Output of a DFT surrogate for materials that may not exist.

compound; symmetry; case; functional; remark; result
SrPt4Si4; I4/m; -; ML-r2SCAN; -; ħω_p 2.63 eV
Mg3V2Ge4O14; C2/c; -; ML-r2SCAN+U; -; electron effective mass m* 22.8 m_e
a-HfSiO4 with a crystalline Cr3Hf overlayer; -; -; ML-r2SCAN; a learned potential made the glass; unrelaxed W_sep 2.85 J/m^2
Zr6AuC4; Cmcm; gold–carbon anti-site defect pair, charge: 0; ML-r2SCAN; -; formation energy of a close antisite pair 3.10 eV
Ir(001) on HfC(001) (rock salt structure); -; -; ML-r2SCAN+rVV10; this method failed a lab check; interfacial work of separation 3.89 J/m^2
MgPd3Al6; P21/m; -; ML-r2SCAN; -; G-modulus 45.8 GPa
Mg2TlTaN4; I-42m; -; ML-r2SCAN; -; hole effective mass m_p* 1.47 m_e
AlP0.125As0.875/In0.3125Al0.625Ga0.0625As (substrate: In0.5Al0.5P(001)); -; -; ML-HSE06 + spin-orbit coupling; this method failed a lab check; conduction band step from AlAs0.875P0.125 to In0.3125Al0.625Ga0.0625As 0.21 eV
gallium; P63/mmc; isolated Al solute atom; ML-r2SCAN; -; ΔH_sol (elemental solute reference) 0.27 eV
MgTa2O5; C2; Mg vacancy diffusion, ion charge: 2, path: the easiest; ML-HSE06 on a learned potential's paths; -; E_m 1.49 eV
RhBS3; R-3c; at 300 K; ML-r2SCAN; -; phonon thermal conductivity of the isotopically pure crystal 42 W/m·K
Zr21Al39B2Ru; Pmmn; -; ML-r2SCAN; -; ħω_p 2.27 eV
34.2La2O3–29.5HfO2–25.5MgO–10.7CaO glass (mol%); -; -; ML-r2SCAN+rVV10; a learned potential made the glass; Young's modulus of elasticity 95 GPa
AlB2-type YSi2 (10-10) on Ba2ZnN2 (001); -; -; ML-r2SCAN+rVV10; this method failed a lab check; interfacial work of separation 1.04 J/m^2
Cd (0001)/B-ended MgB2 (0001) interface; -; -; ML-r2SCAN+rVV10; this method failed a lab check; interfacial work of separation 1.98 J/m^2
In0.5Ga0.5P/Al0.4375Ga0.5625As on GaAs(110); -; -; ML-HSE06 + spin-orbit coupling; this method failed a lab check; conduction band step from In0.5Ga0.5P to Al0.4375Ga0.5625As 0.20 eV
BaGa2Zn; P4/nmm; -; ML-r2SCAN; -; predicted energy band gap 0.00 eV
silver containing dissolved indium at 900 kelvin; -; -; ML-r2SCAN; -; free energy of solute segregation to grain boundaries -0.11 eV
Pb2(BO3)Br; P321; Si substituting for B; ML-DD-RSH-CAM; further charges may be stable; acceptor level (−1/0) above E_v 3.72 eV
Al0.6Ca0.4O1.114N0.124 glass; -; -; ML-r2SCAN+rVV10; a learned potential made the glass; volumetric mass density 2.96 g cm⁻³
Ta26Nb39Sb9As6(101) surface; P42/mmc; -; ML-r2SCAN; -; γ_surf 2.18 J/m^2
Sb17Ga6Si3As74 glass; -; -; an ML model of a learned potential; -; volumetric mass density 4.98 g cm⁻³
75.8HfO2–24.2B2O3 glass (mol%); -; -; ML-r2SCAN with HSE06's shift; "a learned potential made the glass; this method failed a lab check"; predicted Tauc gap energy E_T 5.78 eV
barium zinc niobate; P-3m1; Ni substituting for Zn; ML-r2SCAN with HSE06 band edges; further charges may be stable; acceptor level (−1/0) above E_v 3.86 eV